The numbers that follow are not calculations or measurements: all are machine-learned estimates of what the specified method would give. Some random noise has been added.

Going by ML-predicted HSE06 hybrid DFT, the complex binding energy (neutral pair from neutral constituents, positive if bound) for Ca on Mg's site next to interstitial Ni in MgO (Fm-3m) should be 1.38 eV.
The complex binding energy for neutral pair from neutral constituents (> 0 is attractive) that ML-predicted HSE06 hybrid DFT assigns to La on Hf's site next to S on O's site in HfSiO4 (I41/amd) is 0.8 eV.
The ML-predicted HSE06 hybrid DFT functional places the pairing energy for neutral pair from neutral constituents (positive = bound) for the N_O-Au_i associate in IGZO (InGaZnO4) (P2/m, no. 10, ordered alloy) at 0.9 eV.
Next is the silicon-rhenium pair (Si_Al–Re_Al) in AlN (aluminum nitride), where ML-predicted HSE06 hybrid DFT puts the binding energy Eb (isolated defects minus complex) for neutral defects at 0.28 eV.
Result for single-layer MoTe<sub>2</sub> containing a vacant Mo site and the Te monovacancy as nearest neighbours, ML-predicted HSE06 hybrid DFT level, binding energy (separated minus paired, all defects neutral): about 1.60 eV.
